Estimated by a model fitted to DFT

* wurtzite GaN, Cu substituting for Ga as a nearest neighbour of the Li interstitial: surrogate HSE06 (remark: shallow levels aren't counted) +1/0 ionization level above the VBM 0.16 eV
* β-Si3N4 (P63/m), Al_Si-Mn_Si complex: ML-predicted HSE06 binding energy of the complex formed via Al_Si(-1) + Mn_Si(0) → Al_Si–Mn_Si(-1) 0.1 eV
* C (Fd-3m), interstitial La diffusion, diamond-cubic, charge +1: surrogate r2SCAN hopping barrier for long-range diffusion 3.33 eV
* zinc-blende GaAs (F-43m), Nb on Ga's site next to Sn on Ga's site: ML-estimated HSE06 neutral binding energy 0.09 eV
* θ-Al2O3, substitutional carbon on the oxygen sublattice paired with a Ta_Al substitution: ML-estimated HSE06 (remark: shallow levels aren't counted) transition level for +1/0 relative to the VBM 3.52 eV
* α-quartz SiO2 (P3221), As_O-As_Si complex: ML-estimated HSE06 binding energy associated with As_O(+2) + As_Si(+1) → As_O–As_Si(+3) 0.2 eV
* HfZrO4 (Pc), vacancy left by a missing Hf atom directly beside one Mg atom in place of a host Zr atom, an ordered alloy: estimated HSE06 (remark: shallow levels aren't counted) (-2/-3) level measured from the valence band maximum 2.04 eV
* Si2N2O (Cmc21), Nb on Si's site next to a vacancy of O: ML-predicted HSE06 (remark: shallow levels aren't counted) charge transition level (+1/0) below the conduction band minimum 3.59 eV
* rutile TiO2 (P42/mnm), La on Ti's site next to interstitial Cu: ML-estimated HSE06 binding energy (positive if they attract) (La_Ti(-1) + Cu_i(0) → La_Ti–Cu_i(-1)) 0.13 eV
* baddeleyite-type HfO2, C on O's site next to Li on Hf's site: ML-HSE06 complex binding energy for total charge 0 3.84 eV
* ZrO2 (P21/c), interstitially diffusing Au with charge +1, monoclinic: estimated r2SCAN activation energy for migration 2.32 eV
* rutile GeO2, C_O-Sr_Ge complex: ML-predicted HSE06 charge-neutral pair binding energy 3.96 eV
* SiGe, ordered as zinc blende (the real alloy is random), tungsten in place of one germanium atom next to a carbon atom at an interstitial site: ML-predicted HSE06 (remark: shallow levels aren't counted) position of the +1/0 level above the VBM 0.17 eV
* β-Ga2O3, Cl_O-Y_Ga complex: surrogate HSE06 binding energy at E_F = the host's own trapped hole's level -0.15 eV
* wurtzite ZnO, La on the Zn site paired with interstitial N: estimated HSE06 Fermi-level-dependent binding energy at mid-gap 0.43 eV
* zinc-blende InP, interstitial Be atom paired with substitutional Ga on the P site at nearest-neighbour distance: ML-HSE06 binding energy for E_F pinned at mid-gap 1.37 eV
* cuprite Cu2O, complex of In on the Cu sublattice and Sn on the Cu sublattice at nearest-neighbour separation: ML-estimated HSE06 binding energy (positive if they attract) (In_Cu(+1) + Sn_Cu(+1) → In_Cu–Sn_Cu(+2)) -0.42 eV
* zinc-blende ZnS, Al_Zn-Sr_Zn complex: ML-estimated HSE06 neutral complex dissociation energy 0.1 eV
* diamond-cubic Ge, nearest-neighbor pair of Zr substituting for Ge and Al replacing a Ge atom: ML-estimated HSE06 equilibrium binding energy at the conduction band's bottom -0.16 eV
* bulk 2H-WSe2, nearest-neighbour configuration of substitutional Na on the W site and N substituting for Se: estimated HSE06 neutral binding energy 0.89 eV
* 3C-SiC (F-43m), extra Be atom between lattice sites adjacent to one F atom in an interstitial position: ML-predicted HSE06 E_B (neutral) 3.69 eV
* TiC, Sn on C moving with a neighbouring V_C, rock-salt: ML-r2SCAN migration barrier 5.83 eV
* zircon (ZrSiO4), Zr on Si's site next to interstitial Co: surrogate HSE06 (remark: shallow levels aren't counted) (+3/+2) level measured from the valence band maximum 0.91 eV
* fluorite CaF2, Cl_i defect next to a single F interstitial: estimated HSE06 stabilization energy of the pair in Cl_i(0) + F_i(-1) → Cl_i–F_i(-1) 0.3 eV
* hexagonal La2O3 (P-3m1), Hf_La substitution paired with titanium on the lanthanum site: ML-estimated HSE06 (remark: shallow levels aren't counted) transition level for -1/-2 relative to the VBM 4.93 eV
* rhombohedral LaAlO3 (R-3c), 1NN complex of an interstitial La atom with the Be interstitial: ML-estimated HSE06 (remark: shallow levels aren't counted) +3/+2 level, VBM-referenced 4.36 eV
* zinc-blende GaSb, F interstitial and substitutional In on the Ga site side by side: estimated HSE06 (remark: shallow levels aren't counted) +1/-1 ionization level above the VBM 0.05 eV
* h-BN, iron at a boron site next to a nitrogen vacancy: ML-HSE06 (remark: shallow levels aren't counted) +1/0 transition level relative to the CBM (downward) 4.09 eV
* tetragonal SrTiO3 (I4/mcm), Mg_Ti-W_Ti complex: surrogate HSE06 binding energy (positive if they attract) (Mg_Ti(0) + W_Ti(+2) → Mg_Ti–W_Ti(+2)) 0.08 eV
* bixbyite In2O3, Zr atom at an interstitial site carrying total charge +2: surrogate r2SCAN hopping barrier for long-range diffusion 1.81 eV
* ZnSe (F-43m), -1 state of the Y_Zn-V_Zn pair, zinc-blende: ML-r2SCAN rate-limiting migration barrier 1.66 eV
* rutile SnO2 (P42/mnm), Re on Sn's site next to a vacancy of Sn: ML-predicted HSE06 (remark: shallow levels aren't counted) transition level above valence band (+2/+1) 1.1 eV